Estimates, from a fitted model

# ML-estimated Debye temperature [K]; ML-estimated bulk modulus K [GPa]; ML-estimated highest optical phonon frequency [cm⁻¹]; ML-estimated energy of formation [eV/at.]; ML-estimated volume per atom [Å³]
Sr0.0377Sc0.9053O = 668, 170, 540, -3.26, 11.7
Ba2MnAs2 = 207, 37.6, 240, -1.08, 31
EuNi4Sb12 = 248, 81, 230, -0.31, 23
La4GeTe4 = 203, 49.4, 170, -1.61, 34
TlH3C3N2 = 197, 13.9, 3400, 0.17, 13.0
K2Si2Ni = 263, 26.7, 580, -0.21, 26
BaNi2Si9 = 472, 101, 440, -0.28, 16.7
TiSnN2 = 414, 114, 690, -0.86, 13.3